Formula	Space group	Case	Theory	Surface energy γ [J/m^2]
zirconium ruthenium oxide (ZrRuO$_4$)	P2/c	(010) facet	ML-r2SCAN	1.27